Estimates, from a fitted model

# ML-estimated heat of formation [eV/atom]; ML-estimated bulk modulus [GPa]; ML-estimated thermal conductivity λ [W/(m K)]; ML-estimated Debye temperature [kelvin]; ML-estimated modulus of rigidity [gigapascals]
Ni2Sn3 is -0.25, 110, 37.1, 283, 47
CsO3 is -0.68, 16, 0.85, 152, 6.2
GaTa3 is -0.17, 210, 11.6, 243, 69
AlO is -2.82, 130, 22.5, 656, 66
RhFe3 is -0.08, 160, 42.4, 373, 64
GaZrFe2 is -0.38, 150, 11.1, 397, 72
Zr0.8Ti0.2N0.91 is -1.90, 230, 51, 606, 160
LiAlH2CO5 is -2.07, 44, 2.28, 549, 31
Sn2Sc2S7 is -1.25, 42, 1.62, 282, 25
Be2Na3F7 is -3.33, 38, 2.71, 391, 18
ErNaCs2I6 is -1.71, 13, 0.431, 115, 6.9
Zr0.51Y0.49O1.893 is -3.83, 170, 2.34, 585, 90
CeLiCs2Cl6 is -2.49, 21, 0.70, 184, 11
hexagonal ZrF3 (P63/m, no. 176) is -3.67, 36, 8.4, 304, 24
TmH3 is -0.63, 90, 7.2, 426, 57
P-3c1 YbH3 is -0.52, 56, 4.69, 348, 35
SiS0.2Se1.8 is -0.62, 15, 2.72, 159, 7.6
Bi3Na5 is -0.42, 23, 3.92, 158, 10
SO is -0.85, 9, 4.33, 205, 6.5
Yb2Cs3Br9 is -2.15, 15, 0.67, 124, 7.7
Mn(WO3)2 is -2.18, 180, 5.7, 413, 74
VAs3 is -0.30, 100, 4.46, 377, 70
La3B2 is -0.27, 47, 8.4, 214, 25
Be2Tb is -0.11, 76, 19.0, 386, 48
BeBaLiRb2F7 is -3.52, 38, 0.99, 280, 18
cubic Ca0.95Sr0.05N0.93 (Fm-3m, no. 225) is -0.85, 70, 3.64, 439, 39
Pb6Nd2SeS3O17 is -1.87, 58, 0.89, 244, 24
Li11Ca8 is -0.04, 15, 71, 251, 5.6
YF2 is -3.74, 80, 10.0, 386, 38
ordered Sn0.8Ge0.2 is 0.01, 52, 18.0, 214, 24
W2Zn2TiSe9S is -0.64, 35, 1.49, 197, 18
PdNa2F6 is -2.23, 33, 2.05, 304, 17